| formula | symmetry | system | method | γ_surf [J/m²] |
|---|---|---|---|---|
| MgIn2Se4 | Pnma | (001) surface | ML-r2SCAN+rVV10 | 0.45 |